Estimates, from a fitted model

Columns: ML-estimated formation energy [eV/atom]; ML-estimated volume per atom [Å³]; ML-estimated bulk modulus [GPa]; ML-estimated Debye temperature Θ_D [kelvins]
Ho3AlO6 (holmium aluminum oxide): -3.84 13.0 162 447
LiBBr4: -1.03 28 9.8 136
intermetallic Lu6Nb23: -0.02 19.8 134 202
intermetallic Li3Sn: -0.40 18.0 27.9 340
MnSiPb3O9: -1.65 13.5 97 307
Mg2Ta2O7 (magnesium tantalum oxide): -3.09 11.6 153 477
GdPtSb (gadolinium platinum antimonide): -1.27 24 115 252
CuVSe5H3: -0.33 19.1 21.8 192